These calculated values have been blurred a little, so none is exact.

The Wad (unrelaxed) for the single-layer GaS/IrTe₂ interface, according to approximate r2SCAN+rVV10, is 0.01 J/m².
According to approximate r2SCAN meta-GGA, the Em (3D) for Au-vacancy-assisted migration of Au-site Ag in fcc gold equals 0.99 eV.
Approximate r2SCAN meta-GGA lowest energy found at a separation of 3.75 Å relative to the nearest-neighbor pair (charge state +1) for the F_O–Ge_Zr pair in monoclinic zirconia: about 0.04 eV.
According to approximate r2SCAN meta-GGA, the vacancy formation energy (Evf) for Pt migration by the vacancy mechanism in W (Im-3m, bcc, on W's site, paired with a vacancy of W) equals 3.77 eV.
In the approximate HSE06 hybrid DFT description of the Si_Ga–Fᵢ pair in α-gallium nitride (remark: F_i can rearrange into a lower defect), the binding energy Eb (neutral defects, > 0 is attractive) is about 2.9 eV.
The short answer is that the approximate HSE06 hybrid DFT binding energy Eb (neutral defects, > 0 is attractive) for Al on Zn's site next to Ga on Zn's site in wurtzite ZnO (P63mc) is -0.54 eV.
For a vacancy of O next to a vacancy of O in alpha-quartz GeO2 (P3121) (remark: v_O–v_O(+4) may not be converged; v_O–v_O(+2) may not be converged), the (+4/+2) defect level above the top of the valence band at the approximate HSE06 hybrid DFT level of theory is 2.4 eV.
